Approximate values from a learned model for possibly hypothetical materials (not calculations):

With ML-r²SCAN, we obtain for PtAu4In2 (Cmmm) an electrical resistivity at 300 K of 15.2 μΩ cm.

Calculations on CaFeNi2H6 (Fm-3m) with ML-GGA-PBEsol yield an electrical resistivity at 300 K of 10.4 μΩ cm.

With ML-r²SCAN, we obtain for CaLa3Zn3Pd5Pt3Au3 (P4mm) an electrical resistivity at 300 K of 16.6 μΩ cm.

Calculations on CaSn2 (Cmcm) with ML-r²SCAN yield an electrical resistivity at 300 K of 28.0 μΩ cm.

Calculations on Zr36Fe3Ni28Ag7 (C2/m) with ML-r²SCAN yield an electrical resistivity at 300 K of 105 μΩ cm.

Calculations on YFeGe2 (Cmcm) with ML-GGA-PBEsol yield an electrical resistivity at 300 K of 54 μΩ cm.

With ML-GGA-PBEsol, we obtain for SrCr3AgTe3Ir3 (Cm) an electrical resistivity at 300 K of 155 μΩ cm.

With ML-r²SCAN, we obtain for Sc3GeSe2 (C2/c) an electrical resistivity at 300 K of 20.7 μΩ cm.

Calculations on MgGa2Al (P4/mmm) with ML-r²SCAN yield an electrical resistivity at 300 K of 5.4 μΩ cm.

Calculations on SrBeAl2Ni2Ge2 (Fm-3m) with ML-GGA-PBEsol yield an electrical resistivity at 300 K of 18.9 μΩ cm.

Calculations on Cu3Sn4 (R-3m) with ML-PBEsol+SOC yield an electrical resistivity at 300 K of 8.7 μΩ cm.

With ML-r²SCAN, we obtain for Mg2Zn5 (I4/mmm) an electrical resistivity at 300 K of 9.2 μΩ cm.